Estimates, from a fitted model

For each compound: ML-estimated lattice parameter a [Å]; ML-estimated highest phonon frequency [meV]; ML-estimated bulk modulus B [GPa]; ML-estimated thermal conductivity [W/mK]
R3̄m CaO₃ | 5.155 120 79 2.60
I4/m Ca₂O₆PdW | 5.932 100 148 2.62
P4/mbm Ge₂La₂Sn | 8.25 26 63 7.3
F4̄3m BiGaHo | 5.803 22 61 10.8
Fd3̄m Cu₀.₀₅TiS₁.₉₆O₀.₀₄ | 8.77 52 65 1.72
R3̄ Nd₆O₁₂Os | 10.80 87 143 2.14
P4₃32 Be₂O₈Si₃ | 8.72 130 196 12.3
P6₃/mmc C₂IrMo₂Ti | 3.332 84 299 16.5
P4nc Ba₅Bi₅Ga₄ | 9.83 23 34.2 0.92
Fm3̄m Ca₀.₉Ba₀.₁F₂ | 5.990 46 78 5.3
Fm3̄m Cr₀.₆₃Mn₀.₃₇S | 5.589 42 71 2.98
Fm-3m Tl2SCl6 | 9.36 49 20.5 0.62
P4/nmm LaYb₀.₈₂Bi₀.₁₈Te | 6.64 18 49.7 1.30
P31m Se₁₄Tl₃V₅ | 8.00 43 33.1 0.75
Fm-3m Rb2SnH6 | 8.83 210 11.5 1.48
P4₁2₁2 F₂₁Sb₂Ta₅ | 7.62 89 21.7 1.34